# ML estimates for known or invented materials (not first-principles results)

compound & space group & system & theory & remark & result \\
\hline
Sc₃MnAl₃Au₂ & P6̄2m & - & ML-DFT-r2SCAN & - & resistivity times mean free path along best axis 14.2 ×10⁻¹⁶ Ω m² \\
GaS(0001) with a FeNi(101) overlayer & - & - & ML-r²SCAN+rVV10 & - & shortest distance across 2.28 Å \\
ZnCoTeO6 & P42nm & - & ML-r²SCAN+U & - & estimated gap slope with log volume -0.20 eV \\
CdCu₂Br₄Cl₃ & P1̄ & at 300 K & ML-r²SCAN+U+rVV10 & - & four phonon percent of heat carrying phonons scattering 18.8 \\
TiGe₂(010) on a SiO₂(101) (I4̄2d) substrate & - & - & ML-r²SCAN+rVV10 with HSE06 band edges & this method failed a lab check & hole barrier 4.71 eV \\
ZrTi₃S₂N₄ & R3m & - & ML-DFT-r2SCAN & - & Debye temperature of the mean phonon frequency 683 K \\
LiFeTe₄O₁₀ & Pnc2 & - & ML-r²SCAN+U and HSE06 & - & largest thickness coupling k2 0.62 % \\
alpha-Zr₂N₂S & - & at 300 K & ML-DFT-r2SCAN & - & isochoric heat capacity 2.20 MJ/(m³ K) \\
TmAsO₄ & I4₁/a & - & ML-DFT-r2SCAN & - & universal anisotropy index 0.33 \\
AlTi₃V₂(PO₄)₆ & R3 & - & ML-r²SCAN+U & - & electron mass (along c) 23.5 m_e \\
TcSi2 & Fddd & - & ML-DFT-r2SCAN & - & widest phonon gap 6 cm-1 \\
Au₄AlSb₂Bi & I4/mmm & - & ML-DFT-r2SCAN & - & interband ε2 (0.75 eV) 58 \\
Zr₂Zn₂IrPd & I4mm & - & ML-DFT-r2SCAN & - & states at the Fermi level 0.421 per eV per atom \\
Mn7V7Si2Ir10Rh7 & P1 & - & ML-DFT-r2SCAN & - & magnetic moment 0.002 μB per atom \\
Co₂NbO₃(PO₄) & Cm & - & ML-r²SCAN+U & - & log moment slope with log volume 0.01 \\
Sr₅AgAu & P2₁/m & - & ML-DFT-r2SCAN & - & resistivity times mean free path 35.8 ×10⁻¹⁶ Ω m² \\
aluminium antimonide & P4₂/mnm & - & ML-r²SCAN+rVV10 & - & distance to the next conduction band 0.04 eV \\
Ta₃Nb₂₁Cr₈O₃₇ & Pm & - & ML-DFT-r2SCAN & - & Young's modulus 261 GPa \\
Ca4SiOS6 & P63mc & - & ML-r²SCAN shifted to the HSE06 gap & - & estimated onset above band gap 0.335 eV \\
Li₂BeCO₄ & P1 & - & ML-r²SCAN shifted to the HSE06 gap & - & estimated onset above band gap 0.447 eV \\
Fe₉Sn & P4/mmm & - & ML-DFT-r2SCAN & - & cohesive energy with spin-orbit coupling 4.41 eV/atom \\
SeCoPd6 & P4/mmm & - & ML-DFT-r2SCAN & - & log moment slope with log volume 0.32 \\
LaAsO4 & Cmc21 & - & ML-DFT-r2SCAN & - & total infrared intensity 4306 km/mol \\
Cu₇Mn₂O₁₁ & P2₁ & - & ML-DFT-HSE06 & - & magnetisation 0.028 T \\
NaV₂O₄ & Fd3̄m & - & ML-DFT-r2SCAN & - & spin polarisation at Fermi level 100 % \\
Ba₄Nb₄ZnPd₆Pt₂ & Pm & - & ML-DFT-r2SCAN & - & elastic constant (C13) 57 GPa \\
Sr₅ZnCd₂P₆ & P3̄m1 & - & ML-DD-r²SCANH with spin-orbit coupling & - & excess of the least direct gap over the band gap by DD-r2SCANH 0.036 eV \\
BaSrGd & P3m1 & - & ML-r²SCAN+rVV10 & - & interband ε2 (0.5 eV) 44.3 \\
VIrSn₂ & Cmcm & - & ML-DFT-r2SCAN & - & interband ε2 (0.5 eV) 38.5 \\
CaZrRh₂In & Cmc2₁ & - & ML-DFT-r2SCAN & - & vibrational free energy (298 K) -37 meV/atom \\
ZrPtPd & Cmcm & - & ML-DFT-r2SCAN & - & absorption of a small sphere in water (700 to 1350 nm) 5.80 μm²/μm³ \\
YCd₃Cu₂ & P4/mmm & - & ML-DFT-r2SCAN & - & reflectance (650 nm) 73.0 % \\